# Machine-learning estimates for possibly hypothetical materials (not calculations)

At the ML-r2SCAN level, cubic YRh₂ (Fd3̄m, no. 227) shows an αs (opaque sample) of 33.1 %.
According to ML-r2SCAN, VIr (Pmma) has an αs (opaque sample) of 38.7 %.
At the ML-r2SCAN level, monoclinic ScSi₃C₃ (C2/m, no. 12) shows an αs (opaque sample) of 64.6 %.
According to ML-r2SCAN, SrCa3Mg4Zr8Pd4 (P1) has an αs (opaque sample) of 40.6 %.
At the ML-r2SCAN level, Y4GaN2S (P-6m2) shows an αs (opaque sample) of 55.6 %.
At the ML-r2SCAN level, tetragonal TaW₂Au (P4/nmm, no. 129) shows an αs (opaque sample) of 40.9 %.
According to ML-r2SCAN, AuMo3 (P4/mmm) has an αs (opaque sample) of 33.7 %.
According to ML-r²SCAN+rVV10, Ca2YGa2Te7S (P21/m) has an αs (opaque sample) of 61.5 %.
At the ML-r2SCAN level, Ca15Ir3PtRh6Au6 (Pbam) shows an αs (opaque sample) of 38.8 %.
At the ML-r2SCAN level, trigonal Bi₄NiPd₈Te₆ (P3m1, no. 156) shows an αs (opaque sample) of 34.1 %.
At the ML-r2SCAN level, tetragonal ScIn₂Ni₃ (P4/mmm, no. 123) shows an αs (opaque sample) of 43.7 %.
At the ML-r2SCAN level, trigonal CuAu₅Mg₄ (P3̄m1, no. 164) shows an αs (opaque sample) of 15.7 %.
At the ML-r2SCAN level, Ba2RuPdSi6 (Fm-3m) shows an αs (opaque sample) of 45.2 %.
At the ML-r2SCAN level, tetragonal Ca₂InSi (P4/mmm, no. 123) shows an αs (opaque sample) of 38.7 %.
According to ML-r2SCAN, monoclinic LaSn₁₁Zn (C2/m, no. 12) has an αs (opaque sample) of 22.7 %.
According to ML-r2SCAN, monoclinic Ti₅Al₃Co₃Mo₄Pt₇ (Cm, no. 8) has an αs (opaque sample) of 42.4 %.
According to ML-r2SCAN, orthorhombic Ba₃Zn₂In₅Ir₂Rh₆ (Cmm2, no. 35) has an αs (opaque sample) of 40.6 %.
At the ML-r2SCAN level, Ta4Zn2In5Co13Pt3 (P2/m) shows an αs (opaque sample) of 45.7 %.
At the ML-r2SCAN level, YTaPt (Cmcm) shows an αs (opaque sample) of 42.4 %.
According to ML-r2SCAN, hexagonal AlIr₆Ge₄ (P6̄m2, no. 187) has an αs (opaque sample) of 48.4 %.
According to ML-r2SCAN, orthorhombic HfSi₄W₇ (Cmcm, no. 63) has an αs (opaque sample) of 40.1 %.
At the ML-r2SCAN level, tetragonal LuCo₂B₂ (I4/mmm, no. 139) shows an αs (opaque sample) of 45.4 %.
According to ML-r2SCAN, tetragonal VZn₂Pt (I4/mmm, no. 139) has an αs (opaque sample) of 44.2 %.
At the ML-r2SCAN level, TiCuSb (I4/mmm) shows an αs (opaque sample) of 48.9 %.
At the ML-r2SCAN level, monoclinic La₂IrZn (P2₁/m, no. 11) shows an αs (opaque sample) of 40.9 %.
According to ML-r²SCAN+rVV10, Y2CuGe3 (P6/mmm) has an αs (opaque sample) of 46.5 %.
At the ML-r2SCAN level, hexagonal TiCoAl (P6₃/mmc, no. 194) shows an αs (opaque sample) of 40.7 %.
According to ML-r2SCAN, hexagonal HfPdP (P6̄2m, no. 189) has an αs (opaque sample) of 50.9 %.
At the ML-r2SCAN level, Hf2IrB10 (Pbam) shows an αs (opaque sample) of 49.9 %.
At the ML-r²SCAN+rVV10 level, monoclinic Ni₃Sn₂Ag₂ (C2/m, no. 12) shows an αs (opaque sample) of 40.0 %.
At the ML-r2SCAN level, LaMgIr2Si (P4/nmm) shows an αs (opaque sample) of 46.2 %.
At the ML-r2SCAN level, orthorhombic Zr₆InZn₅ (Immm, no. 71) shows an αs (opaque sample) of 44.7 %.